These calculated values have been blurred a little, so none is exact

beta-Ga2O3 (C2/m), C_O–Li_i center; approximate hybrid DFT (HSE06); (+/−) thermodynamic transition level above the valence band edge: 2.71 eV
monoclinic HfO2 (P21/c), Al_Hf–H_i center; approximate hybrid DFT (HSE06); Eb (isolated defects minus complex) for (Al_Hf-H_i)^0 formed from Al_Hf^- + H_i^+: 1.08 eV